Estimates from a network trained on simulations for materials that may not exist (not calculations):

[ML-r2SCAN+rVV10] Ag1 Rb1 S2 Se1 Zr1 in P21/m, temp. 300 K: phonon thermal conductivity of the isotopically pure crystal = 1.33 W m⁻¹ K⁻¹
[ML-r2SCAN] Co4Pt4Cu in C2/m: bulk modulus K = 218 GPa